Estimates, from a fitted model

For each compound: ML-estimated enthalpy of formation from the elements [eV/atom]; ML-estimated Young modulus [GPa]; ML-estimated heat conductivity [W/(m K)]; ML-estimated shear modulus [GPa]; ML-estimated highest phonon frequency [cm⁻¹]
Sr3Re2O10 (C2/m) -2.48 94 2.14 37 941
Tb4Hg5GeTe11Se -0.84 44.2 0.463 17 212
SrZrZnF8 -3.68 76 1.21 29 614
Rb2Pd -0.04 13.0 1.40 5.0 169
BaBi2Te2O10 -1.58 112 1.43 44 757
Cs3P -0.39 13.6 0.492 5.2 168
Ge3N8 0.23 131 21.0 54 1305
AlRh3 -0.52 240 28.8 90 297